Calculated results with some random noise added

When a single Mg atom replacing Hf with a vacancy left by a missing O atom as its nearest neighbour in monoclinic HfO2 is calculated with approximate HSE06, the reaction energy gain for Mg_Hf(-2) + v_O(+1) → Mg_Hf–v_O(-1) is 0.84 eV.